Approximate values from a learned model for real and hypothetical materials (not calculations).

crystal, theory, remark, work of separation W_sep [J/m2]
double-layer As2SeS2, ML-r2SCAN+rVV10, this method failed a lab check, 0.294
bilayer GaSBr, ML-r2SCAN+rVV10, this method failed a lab check, 0.200
double-layer TaTcTe4, ML-r2SCAN+rVV10, this method failed a lab check, 0.346
bilayer Cr2TlS3, ML-r2SCAN+rVV10, this method failed a lab check, 0.408
double-layer Ta2PtS6, ML-r2SCAN+rVV10, this method failed a lab check, 0.342
double-layer AlS, ML-r2SCAN+rVV10, this method failed a lab check, 0.225
PBr bilayer (space group No. 194), ML-r2SCAN+rVV10, this method failed a lab check, 0.214
double-layer TaCoTe4, ML-r2SCAN+rVV10, this method failed a lab check, 0.357
bilayer Na2Sn(OH)6, ML-r2SCAN+rVV10, this method failed a lab check, 0.434
double-layer NbCoTe2, ML-r2SCAN+rVV10, this method failed a lab check, 0.372
double-layer Sr2CuO2Br2, ML-r2SCAN+rVV10, this method failed a lab check, 0.297
bilayer AlBr3, ML-r2SCAN+rVV10, this method failed a lab check, 0.166
double-layer FeTe, ML-r2SCAN+rVV10, this method failed a lab check, 0.324
double-layer Ti2PTe2, ML-r2SCAN+rVV10, this method failed a lab check, 0.371
double-layer Ti5P2Se4, ML-r2SCAN+rVV10, this method failed a lab check, 0.389
double-layer P2Te3, ML-r2SCAN+rVV10, this method failed a lab check, 0.329
bilayer Ni2AsTe2, ML-r2SCAN+rVV10, this method failed a lab check, 0.379
double-layer VPS4, ML-r2SCAN+rVV10, this method failed a lab check, 0.246
double-layer Ni(SLi)2, ML-r2SCAN+rVV10, this method failed a lab check, 0.331
double-layer ZrBr2, ML-r2SCAN+rVV10, this method failed a lab check, 0.250
double-layer Mn2Cl3, ML-r2SCAN+rVV10, this method failed a lab check, 0.208
double-layer Ca2In2Se5, ML-r2SCAN+rVV10, this method failed a lab check, 0.263
double-layer Cr2Te5, ML-r2SCAN+rVV10, this method failed a lab check, 0.463
bilayer YI3, ML-r2SCAN+rVV10, this method failed a lab check, 0.171
bilayer GaAsS4, ML-r2SCAN+rVV10, this method failed a lab check, 0.239
double-layer TaIrS4, ML-r2SCAN+rVV10, this method failed a lab check, 0.336
double-layer TaRuTe4, ML-r2SCAN+rVV10, this method failed a lab check, 0.365
double-layer Ca2TeI2, ML-r2SCAN+rVV10, this method failed a lab check, 0.193
double-layer TcTe3F, ML-r2SCAN+rVV10, this method failed a lab check, 0.330
double-layer TiBr2, ML-r2SCAN+rVV10, this method failed a lab check, 0.201
double-layer AgS2Br, ML-r2SCAN+rVV10, this method failed a lab check, 0.273
bilayer CuSe, ML-r2SCAN+rVV10, this method failed a lab check, 0.374